Surrogate-model predictions

Crystal; Space group; System; Functional; Result
silicon (Si); -; Si_i–Fe_i pair; ML-HSE06; complex binding energy for neutral defects (positive if bound) 1.55 eV
4H-SiC; P63mc; Cl on C's site next to interstitial vanadium (V, which isn't a vacancy); surrogate HSE06; complex binding energy for neutral defects (positive if bound) 1.83 eV
baddeleyite-type hafnia; -; Y_Hf–Mn_Hf pair; estimated HSE06; complex binding energy for EF at the CBM (positive if bound) -0.55 eV
β-gallium(III) oxide; -; Na_Ga–Hf_Ga pair; estimated HSE06; complex binding energy for (Hf_Ga-Na_Ga)^+ from Hf_Ga^+ + Na_Ga^0 (positive if bound) 0.29 eV